Formula & Space group & Case & Functional & RPBE-calculated oxygen adsorption energy ΔE_O* [eV] \\
\hline
orthorhombic thallium copper hafnium telluride Tl$_2$Cu$_2$HfTe$_4$ & C222, No. 21 & (010) slab & ML-RPBE & 1.2 \\